Approximate values from a learned model for materials that may not exist (not first-principles results):

Formula	Symmetry	Functional	Static dielectric constant
monoclinic C<sub>17</sub>H<sub>17</sub>BrO<sub>5</sub>	P2<sub>1</sub>, no. 4	ML-r2SCAN	3.9
triclinic Sr<sub>3</sub>Ta<sub>2</sub>MnCd<sub>2</sub>GeO<sub>14</sub>	P-1, no. 2	ML-r2SCAN+U, with HSE06's ε∞	30
tetragonal Fe<sub>2</sub>Co<sub>4</sub>Si<sub>3</sub>O<sub>15</sub>	I4<sub>1</sub>/amd, no. 141	ML-r2SCAN, with HSE06's ε∞	11
LiAlSnS4	Pmmn	ML-r2SCAN	11
tetragonal Mo<sub>2</sub>TeO<sub>6</sub>	P4<sub>2</sub>/mnm, no. 136	ML-r2SCAN+U and HSE06	28
rhombohedral Mg<sub>2</sub>Zr<sub>3</sub>TiNi<sub>2</sub>O<sub>12</sub>	R3, no. 146	ML-r2SCAN+U, with HSE06's ε∞	18
orthorhombic BaTm<sub>2</sub>O<sub>4</sub>	Pnma, no. 62	ML-r2SCAN	17
triclinic SrAs<sub>2</sub>Te<sub>2</sub>Se<sub>2</sub>	P1, no. 1	ML-r2SCAN and r2SCAN+rVV10	28
cubic Mg<sub>3</sub>HgS<sub>4</sub>	P-43m, no. 215	ML-r2SCANh	8
monoclinic SiAs<sub>2</sub>Se<sub>5</sub>	P2<sub>1</sub>/c, no. 14	ML-r2SCANh	8
trigonal Ba<sub>5</sub>Pt<sub>2</sub>O<sub>9</sub>	P321, no. 150	ML-r2SCANh	15
AcCdAsSe	P1	ML-r2SCAN and r2SCAN+rVV10	19
triclinic RbAlAs<sub>2</sub>H<sub>4</sub>O<sub>8</sub>	P-1, no. 2	ML-r2SCAN	6.2
orthorhombic Mn<sub>2</sub>Cd<sub>3</sub>Sn<sub>3</sub>S<sub>8</sub>	Pmn2<sub>1</sub>, no. 31	ML-r2SCAN+rVV10 and HSE06	14
rhombohedral Cd<sub>2</sub>AlCr<sub>3</sub>S<sub>8</sub>	R-3m, no. 166	ML-r2SCAN and HSE06	10
orthorhombic Ba<sub>3</sub>DyAlS<sub>7</sub>	Cmm2, no. 35	ML-r2SCAN and r2SCAN+rVV10	12